Estimates, from a fitted model

Columns: ML-estimated band gap [eV]; ML-estimated shear modulus [GPa]; ML-estimated volume per atom V₀ [Å³]; ML-estimated thermal conductivity κ [W m⁻¹ K⁻¹]
In0.9B0.1N = 1.2, 66, 14.3, 17
Dy2MnCoO6 (P21/c) = 1.4, 75, 11.0, 2.5
LiNb0.32Ta0.68O3 (R3c, #161) = 4.1, 75, 10.6, 3.7
Cs2P2Pd0.99Pt0.01Se6 = 1.6, 6.9, 31, 0.71
Ga3Se5Bi2 = 1.0, 18.3, 27, 1.1
Ba2CoSe4 = 0.8, 16.9, 29, 0.75
Cd6ReTe4Se4 = 1.1, 14.4, 29, 1.0
K2Se2.7Te0.3 = 1.5, 10.1, 32, 0.63
Rb0.8K1.2AgBiCl6 = 2.7, 8.2, 30, 0.34
K2CrSO6 = 2.4, 20.6, 14.7, 2.0
Cu1.72Zn1.102Be0.058Sn0.99Se4 = 1.0, 25.4, 23, 2.8
BiSCl0.7I0.3 = 1.7, 14.2, 27, 0.75
Ag0.99CrSe2Tl0.01 = 0.51, 22.2, 21, 0.54
Cs2Sn3TiO9 = 3.5, 54, 15.3, 1.9
BaV2Se0.5S0.5O8 = 2.3, 26.7, 13.9, 1.4
TeS3 = 2.0, 9.9, 26, 1.6